Estimated by a model fitted to DFT

body-centered cubic Mo(111) deposited on rhombohedral Sb2Te3(0001)
functional: ML-estimated r²SCAN+rVV10
remark: this method failed a lab check: work of separation
work of separation: 2.33 J/m²

F-43m InP(110) on P213 ZrOS(110)
functional: ML-estimated r²SCAN+rVV10
work of separation: 1.31 J/m²

film of TiAl(101) on tungsten carbide-type MoC(10−11)
functional: ML-estimated r²SCAN+rVV10
remark: this method has passed no lab check, and failed one on pairs that react
work of separation: 3.77 J/m²

P-6m2 ZrTe(10-10) on P41212 TeO2(100)
functional: ML-estimated r²SCAN+rVV10
remark: this method failed a lab check: work of separation
work of separation: 0.24 J/m²

cubic TiIr3(111) deposited on cubic BaO(100)
functional: ML-estimated r²SCAN+rVV10
remark: this method failed a lab check: work of separation
work of separation: 1.2 J/m²

film of TiN(001) on antifluorite-type Na2O(111)
functional: ML-estimated r²SCAN+rVV10
remark: this method failed a lab check: a work of adhesion's change between two substrates
work of separation: 0.42 J/m²

monoclinic ZrTe3(10-1) deposited on cubic FeS2(100)
functional: ML-estimated r²SCAN+rVV10
remark: this method failed a lab check: work of separation
work of separation: 0.85 J/m²

orthorhombic YGe(001) deposited on tetragonal LaCuOSe(100)
functional: ML-estimated r²SCAN+rVV10
remark: this method failed a lab check: work of separation
work of separation: 1.32 J/m²

delafossite PtCoO2(11-20) deposited on hexagonal Co(10-10)
functional: ML-estimated r²SCAN+rVV10
work of separation: 2.89 J/m²

hexagonal Mn5Ge3(10-10) deposited on tetragonal MnIr(110)
functional: ML-estimated r²SCAN+rVV10
work of separation: 3.59 J/m²

hexagonal Nb5N6(10-12) deposited on γ-Ca2GeO4(100)
functional: ML-estimated r²SCAN+rVV10
remark: this method failed a lab check: work of separation
work of separation: 1.45 J/m²

full-Heusler Co2MnAl(100) deposited on tetragonal MnIr(112)
functional: ML-estimated r²SCAN+rVV10
work of separation: 4.23 J/m²

orthorhombic PbBi2S4(001) deposited on tetragonal CdSnP2(110)
functional: ML-estimated r²SCAN+rVV10
work of separation: 0.87 J/m²

413 MAX phase AlTi4N3(0001) deposited on tetragonal NbP(001)
functional: ML-estimated r²SCAN+rVV10
work of separation: 4.54 J/m²

cubic Pd13Te3(111) deposited on cubic ScB12(111)
functional: ML-estimated r²SCAN+rVV10
work of separation: 3.5 J/m²

A15 Nb3Au(111) deposited on trigonal Ge2Sb2Te5(0001)
functional: ML-estimated r²SCAN+rVV10
remark: this method failed a lab check: work of separation
work of separation: 2.64 J/m²

trigonal GeO2(01-11) deposited on orthorhombic Ag2BaSnSe4(001)
functional: ML-estimated r²SCAN+rVV10
work of separation: 1 J/m²

monoclinic Hf2Te(001) deposited on orthorhombic TiGe2(111)
functional: ML-estimated r²SCAN+rVV10
work of separation: 1.3 J/m²

cubic Laves phase YRh2(100) deposited on matlockite-type BaHBr(001)
functional: ML-estimated r²SCAN+rVV10
remark: this method failed a lab check: work of separation
work of separation: 0.58 J/m²

cubic ScPd3(100) deposited on cubic CdS(110)
functional: ML-estimated r²SCAN+rVV10
remark: this method failed a lab check: work of separation
work of separation: 1.85 J/m²

hexagonal Ru7B3(10-10) deposited on rhombohedral AlF3(01-12)
functional: ML-estimated r²SCAN+rVV10
remark: this method failed a lab check: work of separation
work of separation: 0.63 J/m²

cubic V3Si(100) deposited on cubic antiperovskite Ca3PN(100)
functional: ML-estimated r²SCAN+rVV10
remark: this method failed a lab check: work of separation
work of separation: 2.31 J/m²

tetragonal CuAl2(110) deposited on hexagonal NdGa2(0001)
functional: ML-estimated r²SCAN+rVV10
work of separation: 2.55 J/m²

hexagonal Nb4AlC3(0001) deposited on rhombohedral ZnPdF6(01-12)
functional: ML-estimated r²SCAN+rVV10
remark: this method failed a lab check: work of separation
work of separation: 5.98 J/m²

Fm-3m Ag(111) on Fm-3m ThGe(100)
functional: ML-estimated r²SCAN+rVV10
work of separation: 1.8 J/m²

hexagonal Nb3Se4(11-20) deposited on SiO2(110) (I-42d)
functional: ML-estimated r²SCAN+rVV10
remark: this method failed a lab check: work of separation
work of separation: 1.16 J/m²

body-centered cubic Mo(110) deposited on tetragonal Sn(110)
functional: ML-estimated r²SCAN+rVV10
work of separation: 2.99 J/m²

face-centered cubic Pd(111) deposited on body-centered cubic Mo(110)
functional: ML-estimated r²SCAN+rVV10
work of separation: 5.11 J/m²

NaCl-type HgPo(100) deposited on L12 VRh3(111)
functional: ML-estimated r²SCAN+rVV10
work of separation: 2.52 J/m²

P6/mmm ScB2(0001) on P63mc ZnO(10-10)
functional: ML-estimated r²SCAN+rVV10
remark: this method failed a lab check: work of separation
work of separation: 3.55 J/m²

cubic ScB12(110) deposited on cubic HfB12(110)
functional: ML-estimated r²SCAN+rVV10
work of separation: 6.5 J/m²

hexagonal ScB2(0001) deposited on tetragonal Ir3Si(101)
functional: ML-estimated r²SCAN+rVV10
work of separation: 5.43 J/m²